junction between SrHfO3 and LaScxIn1−xO3 (x = 0.75) grown on PbZr0.5Sn0.5O3(001); an ML model of a dielectric-dependent hybrid with spin–orbit coupling (remark: this method failed a lab check); band offset CBM(LaSc0.75In0.25O3) − CBM(SrHfO3) 0.38 eV